Estimates, from a fitted model

For each compound: ML-estimated E_g [eV]; ML-estimated tensile modulus [GPa]; ML-estimated Debye temperature [K]
orthorhombic AgGaSnS4 (space group Fdd2), 2.4, 46.5, 226
Co0.16Ni0.84PS (space group Pbca), 0.54, 171, 472
Ba3P0.08V1.92O8, 3.6, 83, 329
monoclinic Li0.95K0.05O4SiY (space group P21/c), 7.2, 146, 579
MgPb2MoO6, 2.7, 114, 302
Sr2ErSbO6, 4.1, 192, 459
AlV2BiO8, 2.4, 114, 398
Nd0.3La0.7ZnAsO, 1.4, 104, 319
Cs2Se, 3.3, 15.3, 114
NaSnAsS5, 2.2, 30.1, 220
Nb2AgAsO7, 2.8, 115, 374
Ca6Ge6H12S24, 3.6, 43.7, 303
Ba2LiBeB3O8, 6.2, 86, 390
Rb3PS3, 3.5, 19.7, 170
SrBi2S3.4Te0.6, 0.74, 57, 206
ZnAl0.6Ga1.4O4, 5.0, 242, 601
SrV2SeO8, 2.4, 69, 345
Mo0.69W0.31Se1.54S0.46, 1.7, 88, 258
CuNb2AsS10, 1.4, 42.2, 262
Ga0.6Te0.4, 1.0, 55, 212
Ag1.2Ba2Cu0.8HfSe5, 1.4, 62, 201
CdIn2Se3.43S0.57, 1.8, 42.6, 186
Cs0.8Rb0.2YSe2O6, 4.9, 42.9, 246
Mn3SeO6, 3.0, 91, 393
Tl2Sn(BiS3)2, 1.0, 44.2, 177
SnCBr3N2O5, 3.0, 15.6, 154
MnS0.4O1.6, 4.0, 89, 412
Sr3B2P4, 1.9, 63, 306
Mn6Zn3CdGeAs8, 1.0, 81, 274
Ga1.03In0.97O3, 3.4, 222, 509
SiSe1.7S0.3, 2.1, 18.4, 156
Zn0.3Hg0.7Se, 0.47, 48.9, 171